Formula	Functional	Remark	Work per unit area to separate the interface into two free surfaces [J/m²]
cubic KCl(100)/cubic C(111) interface, coincidence cell 2	ML-r²SCAN+rVV10	this method failed a lab check	0.54
hexagonal MoC(101̄0)/rhombohedral LiRhO₂(0001) interface	ML-r²SCAN+rVV10	this method failed a lab check	1.03
cubic ZnGa₂O₄(100)/chalcopyrite AgGaTe₂(110) interface	ML-r²SCAN+rVV10	this method failed a lab check	1.12
inverse perovskite K₃AuO(100)/rhombohedral Al₂O₃(112̄3) interface	ML-r²SCAN+rVV10	this method failed a lab check	1.84
tetragonal BaHfN₂(001)/chalcopyrite CuInTe₂(001) interface, coincidence cell 4	ML-r²SCAN+rVV10	this method failed a lab check	0.80
cubic NdB₆(111)/body-centered cubic Mo(110) interface, coincidence cell 2	ML-r²SCAN+rVV10	this method failed a lab check	3.43
rhombohedral KYS₂(101̄4)/orthorhombic Sr₂PdO₃(001) interface	ML-r²SCAN+rVV10	this method failed a lab check	0.82
orthorhombic Cs₂S₃(110)/cubic SrSnO₃(100) interface	ML-r²SCAN+rVV10	this method failed a lab check	0.62